Learned estimates of DFT results for known or invented materials (not first-principles results).

F-43m AlP(110) on F-43m Li2AgSb(110) | ML-r²SCAN+rVV10 with HSE06 band edges | valence band offset ΔEv (positive if lower in Li₂AgSb) -1.97 eV
KLaTe₂(112̄0)/InGaP₂(100) [zincblende (110)] stack | ML-r²SCAN+rVV10 with HSE06 band edges | valence band offset ΔEv (positive if lower in InGaP₂) -0.23 eV
Tm₂O₂S(0001)/SrTiO₃(110) stack | ML-r²SCAN+rVV10 with HSE06 band edges (remark: 4f levels left out) | valence band offset ΔEv (positive if lower in SrTiO₃) 1.25 eV
NaBr(100)/CaMoO₄(001) stack, lattice match 3 | ML-r²SCAN+rVV10 with HSE06 band edges | valence band offset ΔEv (positive if lower in CaMoO₄) 1.26 eV